Formula & Space group & System & Theory & Mean lattice thermal conductivity with one isotope of each element at 300 K by the Boltzmann equation in r2SCAN [W/(m K)] \\
\hline
CaCd$_{2}$Sb$_{2}$ (calcium cadmium antimonide) & P4$_{2}$/nmc, #137 & temperature: 300 & ML-r²SCAN+rVV10 & 1.0 \\
CaLaNiTaO6 & Pc & - & ML-r2SCAN & 4 \\